| Crystal | Space group | Method | Remark | Result |
|---|---|---|---|---|
| monolayer h-BN in contact with Mg (10-10) | - | ML-r²SCAN+rVV10 with HSE06 band edges | this method failed a lab check | Schottky barrier Φ$_n$ 2.19 eV |
| BiGaTeO$_6$ | P-4 | ML-r2SCAN | - | heat of formation -1.44 eV per atom |